Task: estimate the ML-DFT (r2SCAN) result for Ga7CoTb3 (space group Cmcm, orthorhombic).
Answer: C66 62 GPa